Machine-learning estimates, not calculations

Fm-3m Th(100) on P-6m2 NbN(10-11) by ML-r2SCAN+rVV10 → work per unit area to separate the interface into two free surfaces 3 J/m²
rhombohedral Sb2Te3(0001) covered by cubic ZnS(111)B by ML-r2SCAN+rVV10 → work per unit area to separate the interface into two free surfaces 0.4 J/m²
P-1 HfZrO4(001) [baddeleyite (001)] on P-421m AgYTe2(001) by ML-r2SCAN+rVV10 → work per unit area to separate the interface into two free surfaces 1 J/m²
β-Mn-type Mo3Al2C(100) covered by C15 MgCu2(100) by ML-r2SCAN+rVV10 → work per unit area to separate the interface into two free surfaces 3.6 J/m²
Pm-3n Mo3Ga(111) on Cmcm TiSi2(010) by ML-r2SCAN+rVV10 → work per unit area to separate the interface into two free surfaces 4.4 J/m²
tetragonal Zr9S2(001) covered by cubic V3Ge(100) by ML-r2SCAN+rVV10 → work per unit area to separate the interface into two free surfaces 3.8 J/m²
tetragonal AlGaAs2(001) [zincblende (100)] covered by cubic RbI(100) by ML-r2SCAN+rVV10 → work per unit area to separate the interface into two free surfaces 0.3 J/m²
molybdenum disilicide-structured WSi2(110) covered by Na(110) by ML-r2SCAN+rVV10 (remark: this method has passed no lab check, and failed one on pairs that react) → reversible work per unit area to separate the interface into two free surfaces 1.4 J/m²
tetragonal Ti5Te4(110) covered by fcc Cu(111) by ML-r2SCAN+rVV10 → work per unit area to separate the interface into two free surfaces 1.5 J/m²
cubic SiGe(110) covered by delafossite PtCoO2(11-20) by ML-r2SCAN+rVV10 (remark: this method failed a lab check: work of separation) → work per unit area to separate the interface into two free surfaces 2.2 J/m²
Pm-3m Fe4N(110) on Im-3m Mo(111) by ML-r2SCAN+rVV10 → work per unit area to separate the interface into two free surfaces 4.9 J/m²
MnP-structured IrSi(011) covered by Ca(111) by ML-r2SCAN+rVV10 (remark: this method has passed no lab check, and failed one on pairs that react) → reversible work per unit area to separate the interface into two free surfaces 2.7 J/m²